Calculated results with some random noise added

Within approximate DFT-HSE06, a N–La defect pair (N_O–La_Hf) in polar orthorhombic hafnium(IV) oxide (Pca2₁) is found to have a binding energy (positive if they attract) (La_Hf(-1) + N_O(+1) → La_Hf–N_O(0)) of 0.38 eV.
Within approximate DFT-HSE06, a Si–C defect pair (Si_As–C_As) in cubic boron monoarsenide is found to have a binding energy (positive if they attract) (between neutral defects) of -0.83 eV.
Within approximate DFT-HSE06, Mg on Al's site next to Zr on Al's site in wurtzite AlN (P63mc) is found to have a binding energy (positive if they attract) (Mg_Al(-1) + Zr_Al(0) → Mg_Al–Zr_Al(-1)) of 0.13 eV.
A Li–Be defect pair (Li_Ga–Be_Ga) in gallium mononitride was studied in approximate DFT-HSE06, where its binding energy (positive if they attract) (Be_Ga(-1) + Li_Ga(-1) → Be_Ga–Li_Ga(-2)) equals 0.1 eV.
Ca on Ga's site next to a vacancy of O in beta-Ga2O3 (C2/m) was studied in approximate DFT-HSE06, where its binding energy (positive if they attract) (Ca_Ga(-1) + v_O(+2) → Ca_Ga–v_O(+1)) equals 0.81 eV.
A Na–Cl defect pair (Na_Zn–Cl_S) in cubic zinc monosulfide was studied in approximate DFT-HSE06, where its binding energy (positive if they attract) (Fermi level at mid-gap) equals 0.81 eV.
Within approximate DFT-HSE06, Cl on S's site next to O on S's site in 2H-MoS2 (P63/mmc) is found to have a binding energy (positive if they attract) (Cl_S(+1) + O_S(0) → Cl_S–O_S(+1)) of 0.15 eV.
Within approximate DFT-HSE06, W on Hf's site next to Y on Hf's site in HfZrO4 (Pc) (an ordered alloy) is found to have a binding energy (positive if they attract) (Fermi level at mid-gap) of 1.05 eV.